Estimates, from a fitted model

ML-estimated bandgap [eV]
LiIn0.54Ga0.46Te2 = 1.8
Ba0.97Ag0.03CeCuS3 = 1.9
PbTe0.54Se0.46 = 0.22
LuKTe2 = 2.5
YGa3Dy4O12 = 4.9
Ba2FeO6Sb = 2.1
Sr3GaCl3O3 = 4.8
Hg3Na2S4 = 2.3
Cs2SnI5.45Br0.55 = 1.2
SbFeTe3 = 0.29
Ga0.9In0.1P = 2.2
MnCaAs2O7 = 3.6
In0.9Fe0.1I3O9 = 3.0
LiGaGe2Se4.8S1.2 = 2.6
Sb2Te2S0.99Se0.01 = 0.44
CdSc0.5Cr1.5Se4 (Fd-3m, cubic) = 1.1